Estimated by a model fitted to DFT

baddeleyite-type HfO2, substitutional iron impurity at the hafnium site complexed with an interstitial sodium atom
functional: surrogate HSE
binding energy (positive if they attract) (Fermi level at the conduction band's bottom): 0.8 eV

theta-Al2O3, substitutional phosphorus impurity at the aluminum site complexed with an interstitial hydrogen atom
functional: surrogate HSE
remark: shallow levels aren't counted
transition level below conduction band (+1/-1): 1.45 eV

rutile SnO2 (space group P42/mnm), N on O's site next to Se on O's site
functional: estimated HSE
remark: shallow levels aren't counted
transition level below conduction band (+1/0): 1.09 eV

β-Si3N4 (space group P6_3/m), substitutional zirconium impurity at the silicon site complexed with an interstitial lithium atom
functional: ML-estimated HSE
binding energy (positive if they attract) (between neutral defects): 1.78 eV

wurtzite GaN (space group P63mc), S on N's site next to interstitial Mn
functional: estimated HSE
binding energy (positive if they attract) (S_N(+1) + Mn_i(+3) → S_N–Mn_i(+4)): -1.88 eV

4H-SiC (space group P6_3mc), substitutional aluminum impurity at the silicon site complexed with a substitutional fluorine impurity at the carbon site
functional: ML-predicted HSE
remark: shallow levels aren't counted
transition level above valence band (+2/0): 1.56 eV

α-quartz SiO2 (space group P3_221), substitutional fluorine impurity at the oxygen site complexed with a substitutional tellurium impurity at the oxygen site
functional: surrogate HSE
binding energy (positive if they attract) (F_O(+1) + Te_O(+2) → F_O–Te_O(+3)): -0.76 eV

ZrHfO4 (space group Pc), substitutional carbon impurity at the hafnium site complexed with an interstitial hydrogen atom, ordered alloy
functional: ML-HSE
remark: shallow levels aren't counted
transition level above valence band (+2/+1): 0.71 eV

monoclinic ZrO2 (space group P21/c), Hf on Zr's site next to interstitial vanadium (V, which isn't a vacancy)
functional: ML-predicted HSE
remark: shallow levels aren't counted
transition level above valence band (-1/-2): 5.15 eV

2H-MoS2 (space group P6_3/mmc), substitutional magnesium impurity at the molybdenum site complexed with a substitutional scandium impurity at the molybdenum site
functional: surrogate HSE
remark: shallow levels aren't counted
transition level above valence band (0/-1): 0.02 eV

HfSiO4 (space group I41/amd), Mo on Hf's site next to a vacancy of Si
functional: ML-predicted HSE
binding energy (positive if they attract) (Mo_Hf(+1) + v_Si(-4) → Mo_Hf–v_Si(-3)): 2.09 eV

ZnO, interstitial lithium atom complexed with an interstitial lithium atom
functional: ML-estimated HSE
binding energy (positive if they attract) (Fermi level at mid-gap): -0.32 eV